Machine-learning estimates, not calculations

We ran ML-estimated r2SCAN on Re migration by the vacancy mechanism in AlN in P63mc (wurtzite, on Al's site, paired with a vacancy of Al, charge -4) and found that its hopping barrier for long-range diffusion is 2.63 eV.